Machine-learning estimates, not calculations

The -2 state of vacancy-assisted W on Cd sites (with V_Cd) in zinc-blende CdTe was studied in estimated r2SCAN, where its hopping barrier for long-range diffusion equals 1.52 eV.